Surrogate-model predictions for real and hypothetical materials (not calculations)

a-Te0.73Ge0.15Ga0.12 by ML-r2SCAN+D3 (remark: a learned potential made the glass) => per-atom formation energy -0.03 eV/atom
amorphous Ta47Si29Mg24 oxynitride with 40% N by ML-DFT (r2SCAN) (remark: a learned potential made the glass) => per-atom formation energy -2.11 eV/atom
a-Si0.77Mg0.18Ta0.05Ox by ML-DFT (r2SCAN) (remark: a learned potential made the glass) => per-atom formation energy -2.91 eV/atom
a-Si0.53Ta0.3Al0.17O2.06 by ML-DFT (r2SCAN) (remark: a learned potential made the glass) => per-atom formation energy -2.94 eV/atom
amorphous silicon aluminum lanthanum oxynitride (Si0.43Al0.35La0.22O1.143N0.381) by ML-DFT (r2SCAN) (remark: a learned potential made the glass) => per-atom formation energy -2.68 eV/atom
a-Se0.58Si0.22As0.2 by ML-r2SCAN+D3 (remark: a learned potential made the glass) => per-atom formation energy -0.25 eV/atom
amorphous Si63La32Y5 oxynitride with 13% N by ML-DFT (r2SCAN) (remark: a learned potential made the glass) => per-atom formation energy -2.98 eV/atom
amorphous Al69Ti19Hf6As6 oxide by ML-DFT (r2SCAN) (remark: a learned potential made the glass) => per-atom formation energy -3.04 eV/atom